Estimates for ideal, clean interfaces

We ran surrogate r2SCAN+rVV10 on Im-3m Cs(111) on P4/mmm PdHg(101) and found that its separation work is 1.03 J/m2.
We ran surrogate r2SCAN+rVV10 on a film of Ru(0001) on Mo-ended Mo2B(001) (remark: this method has passed no lab check, and failed one on pairs that react) and found that its ideal work of separation (W_sep) is 5.69 J/m2.
We ran surrogate r2SCAN+rVV10 on the cubic NbC(100)/tetragonal HfGeO4(001) interface (remark: this method failed a lab check: work of separation) and found that its separation work is 0.79 J/m2.
We ran surrogate r2SCAN+rVV10 on the tetragonal TiH2(101)/cubic FeNi3(110) interface and found that its separation work is 3.56 J/m2.
When the cubic ZrO2(111)/rhombohedral KPrS2(10-14) interface is calculated with surrogate r2SCAN+rVV10, the separation work is 0.55 J/m2.
We ran surrogate r2SCAN+rVV10 on the cubic HfRu(110)/cubic Pr2O3(110) interface (remark: this method failed a lab check: work of separation) and found that its separation work is 1.89 J/m2.
We ran surrogate r2SCAN+rVV10 on P63/mmc TiSe(10-10) on Cmcm CaAg(001) and found that its separation work is 1.15 J/m2.
When the hexagonal Zr(0001)/tetragonal Ta3B2(110) interface is calculated with surrogate r2SCAN+rVV10, the separation work is 5.28 J/m2.